Estimated by a model fitted to DFT

With ML-r²SCAN+rVV10, we obtain for P63/mmc Hf(0001) on I4/mcm Zr2Si(001) a work of separation of 3.65 J/m².

With ML-r²SCAN+rVV10, we obtain for a film of tetragonal TaP(101) on hexagonal Hf<sub>5</sub>Si<sub>3</sub>(10-11) a work of separation of 3.23 J/m².

Calculations on a film of cubic TiCoSb(110) on antifluorite K<sub>2</sub>Te(111) with ML-r²SCAN+rVV10 yield a work of separation of 0.54 J/m².

Calculations on a film of tetragonal Zr<sub>2</sub>Ni(110) on orthorhombic Mo<sub>2</sub>C(010) with ML-r²SCAN+rVV10 yield a work of separation of 4.71 J/m².

Calculations on a film of hexagonal Nb<sub>2</sub>GaC(0001) on monoclinic V<sub>2</sub>O<sub>5</sub>(001) with ML-r²SCAN+rVV10 (remark: this method failed a lab check: work of separation) yield a work of separation of 3.97 J/m².

Calculations on a film of cubic Sr<sub>3</sub>SnO(100) on tetragonal HfSiS(001) with ML-r²SCAN+rVV10 yield a work of separation of 1.32 J/m².

With ML-r²SCAN+rVV10, we obtain for a film of hexagonal MgB<sub>2</sub>(10-11) on cubic Pd<sub>13</sub>Te<sub>3</sub>(111) a work of separation of 3.1 J/m².

Calculations on a film of rock-salt InTe(100) on hexagonal ScB<sub>2</sub>(11-20) with ML-r²SCAN+rVV10 yield a work of separation of 1.61 J/m².

Calculations on Ni(001) in contact with spinel-structured MgAl<sub>2</sub>O<sub>4</sub>(001) with ML-r²SCAN+rVV10 (remark: this method failed a lab check: a work of adhesion's change between two substrates) yield a work of separation of 1.2 J/m².

Calculations on I4/mcm TiSb2(110) on Pm-3m ScPt3(111) with ML-r²SCAN+rVV10 yield a work of separation of 3.09 J/m².

With ML-r²SCAN+rVV10, we obtain for a film of antifluorite Ir<sub>2</sub>P(100) on orthorhombic perovskite SrRuO<sub>3</sub>(010) a work of separation of 3.49 J/m².

Calculations on P63/mmc Co(0001) on Pm-3m ScPd3(100) with ML-r²SCAN+rVV10 yield a work of separation of 3.6 J/m².

With ML-r²SCAN+rVV10, we obtain for Fm-3m SrO(100) on I41/a CaMoO4(101) a work of separation of 0.66 J/m².

Calculations on Au(001) in contact with Sr-ended orthorhombic perovskite-structured SrHfO<sub>3</sub>(010) with ML-r²SCAN+rVV10 (remark: this method failed a lab check: a work of adhesion's change between two substrates) yield a work of separation of 0.91 J/m².

Calculations on a film of antiperovskite Ti<sub>3</sub>InN(110) on cubic MgRh<sub>2</sub>O<sub>4</sub>(110) with ML-r²SCAN+rVV10 (remark: this method failed a lab check: work of separation) yield a work of separation of 5.55 J/m².

Calculations on a film of L12 NbIr<sub>3</sub>(100) on hexagonal Sc<sub>5</sub>Si<sub>3</sub>(10-10) with ML-r²SCAN+rVV10 yield a work of separation of 5.21 J/m².